La0.43Ta0.24Si0.23Y0.1O1.86 glass by ML-r²SCAN+rVV10 (remark: a learned potential made the glass) → per-atom formation energy -3.46 eV per atom
cubic Laves phase LuIr2(110) on a rhombohedral LaAlO3(11-20) substrate, fit 3 by ML-r²SCAN+rVV10 with HSE06 band edges (remark: this method failed a lab check) → n-SBH 1.75 eV
TiZn2/AlGaN2(0001) interface by ML-r2SCAN → interface energy per unit area -0.18 J/m^2
Pt in Al at 700 K by ML-r2SCAN → grain boundary segregation free energy -0.56 eV
orthorhombic SrCa2WN4 [Pmn21] by ML-HSE06 → optical permittivity ε_opt 4.42
monoclinic SrCa3Te4F24 [Pc] by ML-r2SCAN → m_h 12.3 mₑ
F-43m BeSe(110) on P-4m2 HgCdTe2(100) [zincblende (110)] by ML-r²SCAN+rVV10 (remark: this method failed a lab check) → interfacial work of separation 0.16 J/m^2
tetragonal Sr2RuAuN [P4/mmm] by ML-r2SCAN → bulk modulus B 77 GPa